Values estimated by a neural network (not first-principles results)

Compound; Theory; Remark; φ_Bn [eV]
Pb(100)–1L-PbI₂ interface; ML-r²SCAN+rVV10 with HSE06 band edges; this method failed a lab check; -0.24
TiSe₂–1L-arsenene interface; ML-r²SCAN+rVV10 with HSE06 band edges; this method failed a lab check; 1.67
Cu(110)–1L-ZrS₃ interface; ML-r²SCAN+rVV10 with HSE06 band edges; this method failed a lab check; 0.22
Ir(100)–1L-GeS interface; ML-r²SCAN+rVV10 with HSE06 band edges; this method failed a lab check; 0.86
Sn(101)–1L-ZrNCl interface; ML-r²SCAN+rVV10 with HSE06 band edges; this method failed a lab check; 0.18
monolayer MoSSe (S side down) on Ru(11-20); ML-r²SCAN+rVV10 with HSE06 band edges; this method failed a lab check; 0.85
Nb(110)–1L-GaS interface; ML-r²SCAN+rVV10 with HSE06 band edges; this method failed a lab check; 1.51
TiN(110)–1L-BiOCl interface; ML-r²SCAN+rVV10 with HSE06 band edges; this method failed a lab check; -0.41
monolayer GeS on AuAl2(111); ML-r²SCAN+rVV10 with HSE06 band edges; this method failed a lab check; 0.96
VS₂–1L-MoSe₂ interface; ML-r²SCAN+rVV10 with HSE06 band edges; this method failed a lab check; 1.51
monolayer SnSe2 on VN(100); ML-r²SCAN+rVV10 with HSE06 band edges; this method failed a lab check; 0.04
Ru(0001)–1L-ZrNCl interface; ML-r²SCAN+rVV10 with HSE06 band edges; this method failed a lab check; 0.10
monolayer MoSi2N4 on Al(110); ML-r²SCAN+rVV10 with HSE06 band edges; this method failed a lab check; 0.23
monolayer PtS2 on CoSi2(111); ML-r²SCAN+rVV10 with HSE06 band edges; this method failed a lab check; 1.02
Ta(110)–1L-HfS₂ interface; ML-r²SCAN+rVV10 with HSE06 band edges; this method failed a lab check; 0.50
Pb(100)–1L-MoSSe (Se side down) interface; ML-r²SCAN+rVV10 with HSE06 band edges; this method failed a lab check; 0.64